Q: What does ML-r2SCAN give for a Ti3Cu4 contact to AlSb(001)?
A: The interface energy is 0.3 J/m².

Task: estimate the ML model of a dielectric-dependent hybrid + SOC result for β-Al0.25In0.25Ga1.5O3/β-Al1.5In0.25Ga0.25O3 on β-Al0.25Ga1.75O3(010) (remark: this method failed a lab check).
Answer: electron barrier from the first layer into the second 1.0 eV

Task: estimate the ML-r2SCAN result for Y2InGe2Ir6 in No. 8.
Answer: plasma frequency 2.7 eV

Q: What does ML-r2SCAN give for a-Hf0.41Ta0.3Ge0.29O2.15 (remark: a learned potential made the glass)?
A: The static dielectric constant is 14.